At the ML-r²SCAN+rVV10 and r²SCAN level, RbInSb2S6 (Pnma) shows a polaron binding energy for holes of 70 meV. At the ML-DFT-r2SCAN level, CaMgO2 (Pna21) shows a polaron binding energy for holes of 394 meV.